{"formula": "K10Pa3Ta3Nb2O25", "sg": "#14", "xc": "ML-r²SCAN shifted to the HSE06 gap", "double refraction at long wavelengths": 0.0123}
{"formula": "monazite-type YPO4", "xc": "ML-r²SCAN shifted to the HSE06 gap", "double refraction at long wavelengths": 0.045}
{"formula": "AgIBr2", "sg": "#43", "xc": "ML-r²SCAN+rVV10 shifted to the HSE06 gap", "double refraction at long wavelengths": 0.94}
{"formula": "K2Na4HfPb2O9", "sg": "#2", "xc": "ML-r²SCAN shifted to the HSE06 gap", "double refraction at long wavelengths": 0.089}
{"formula": "terbium silver magnesium oxide (Tb2AgMgO6)", "sg": "#148", "xc": "ML-r²SCAN shifted to the HSE06 gap", "double refraction at long wavelengths": 0.226}
{"formula": "Ba2H3B5Se11", "sg": "C2", "xc": "ML-r²SCAN shifted to the HSE06 gap", "double refraction at long wavelengths": 0.138}
{"formula": "erbium pyrogermanate (Er2Ge2O7)", "xc": "ML-r²SCAN shifted to the HSE06 gap", "double refraction at long wavelengths": 0.0199}
{"formula": "tin lead mercury fluoride (SnPbHg2F8)", "sg": "#119", "xc": "ML-r²SCAN shifted to the HSE06 gap", "double refraction at long wavelengths": 0.0179}
{"formula": "Co3O2F4", "sg": "#6", "xc": "ML-r²SCAN+U shifted to the HSE06 gap", "double refraction at long wavelengths": 0.43}
{"formula": "TlN4O2F2", "sg": "P-1", "xc": "ML-r²SCAN shifted to the HSE06 gap", "double refraction at long wavelengths": 0.39}
{"formula": "silver barium bismuth sulfide (AgBaBiS3)", "sg": "#62", "xc": "ML-r²SCAN shifted to the HSE06 gap+SOC", "double refraction at long wavelengths": 0.183}
{"formula": "IrOF2", "sg": "#29", "xc": "ML-r²SCAN+rVV10 shifted to the HSE06 gap", "double refraction at long wavelengths": 0.98}
{"formula": "potassium nickel copper fluoride (K2NiCuF6)", "sg": "#10", "xc": "ML-r²SCAN+U shifted to the HSE06 gap", "double refraction at long wavelengths": 0.0268}
{"formula": "rhombohedral HoOF", "xc": "ML-r²SCAN shifted to the HSE06 gap", "double refraction at long wavelengths": 0.0219}
{"formula": "Al3O2F4", "sg": "#12", "xc": "ML-r²SCAN+U shifted to the HSE06 gap", "double refraction at long wavelengths": 0.081}
{"formula": "Zr(SO3)2", "sg": "#24", "xc": "ML-r²SCAN shifted to the HSE06 gap", "double refraction at long wavelengths": 0.109}
{"formula": "Si9H12N2O5", "sg": "#99", "xc": "ML-r²SCAN+rVV10 shifted to the HSE06 gap", "double refraction at long wavelengths": 0.033}
{"formula": "iron strontium oxide (FeSrO4)", "sg": "#13", "xc": "ML-r²SCAN+U shifted to the HSE06 gap", "double refraction at long wavelengths": 0.223}
{"formula": "RbCuAsO4", "sg": "#82", "xc": "ML-r²SCAN shifted to the HSE06 gap", "double refraction at long wavelengths": 0.089}
{"formula": "GaBrF5", "sg": "#2", "xc": "ML-r²SCAN+rVV10 shifted to the HSE06 gap", "double refraction at long wavelengths": 0.33}
{"formula": "K3UCuH6Rh", "sg": "P-62m", "xc": "ML-r²SCAN+rVV10 shifted to the HSE06 gap", "double refraction at long wavelengths": 0.41}
{"formula": "V8H12N2O3", "sg": "#2", "xc": "ML-r²SCAN+rVV10 shifted to the HSE06 gap", "double refraction at long wavelengths": 0.43}
{"formula": "CsLaSi7S18", "sg": "#4", "xc": "ML-r²SCAN+rVV10 shifted to the HSE06 gap", "double refraction at long wavelengths": 0.074}
{"formula": "C17H11Cl2As3O", "sg": "P-1", "xc": "ML-r²SCAN+rVV10 shifted to the HSE06 gap", "double refraction at long wavelengths": 0.28}
{"formula": "NaAgMnBr4", "sg": "Pm", "xc": "ML-r²SCAN+U+rVV10 shifted to the HSE06 gap", "double refraction at long wavelengths": 0.040}
{"formula": "C8H2I3NO4Pb", "sg": "#144", "xc": "ML-r²SCAN+rVV10 shifted to the HSE06 gap", "double refraction at long wavelengths": 0.227}
{"formula": "(S8)3(AsI3)", "sg": "R3m", "xc": "ML-r²SCAN+rVV10 shifted to the HSE06 gap", "double refraction at long wavelengths": 0.239}
{"formula": "gallium vanadium oxide (GaVO4)", "sg": "#63", "xc": "ML-r²SCAN shifted to the HSE06 gap", "double refraction at long wavelengths": 0.071}
{"formula": "samarium beryllium aluminum oxide (Sm3BeAlO7)", "sg": "#173", "xc": "ML-r²SCAN shifted to the HSE06 gap", "double refraction at long wavelengths": 0.0176}
{"formula": "LiSi3BO8", "sg": "#81", "xc": "ML-r²SCAN shifted to the HSE06 gap", "double refraction at long wavelengths": 0.0035}
{"formula": "Nb2S2ClBr", "sg": "Imm2", "xc": "ML-r²SCAN+rVV10 shifted to the HSE06 gap", "double refraction at long wavelengths": 0.93}
{"formula": "magnesium zirconium platinum antimonide (MgZrPt2Sb2)", "sg": "#122", "xc": "ML-r²SCAN shifted to the HSE06 gap", "double refraction at long wavelengths": 0.0204}